Properties predicted by machine learning for real and hypothetical materials (not simulated directly)

Compound, Method, Remark, Result
Zn0.8125Mg0.1875S0.1875Te0.8125/CdSe interface on a (110) Ge substrate, ML-HSE06 with spin–orbit coupling, this method failed a lab check, valence band offset E_v(Zn0.8125Mg0.1875S0.1875Te0.8125) − E_v(CdSe) 0.6 eV
Al0.1875Ga0.8125As0.4375P0.5625/AlAs0.5P0.5 interface on a (001) Al0.75Ga0.25P substrate, ML-HSE06 with spin–orbit coupling, this method failed a lab check, valence band offset E_v(Al0.1875Ga0.8125As0.4375P0.5625) − E_v(AlAs0.5P0.5) 0.4 eV
In0.875Ga0.125As/In0.5625Al0.4375As on InP(001), ML-HSE06 with spin–orbit coupling, this method failed a lab check, valence band offset E_v(In0.875Ga0.125As) − E_v(In0.5625Al0.4375As) 0.3 eV
Hg0.3125Zn0.4375Cd0.25Se0.625Te0.375/Al0.4375Ga0.5625Sb interface on a (001) GaSb substrate, ML-HSE06 with spin–orbit coupling, this method failed a lab check, valence band offset E_v(Hg0.3125Zn0.4375Cd0.25Se0.625Te0.375) − E_v(Al0.4375Ga0.5625Sb) -0.6 eV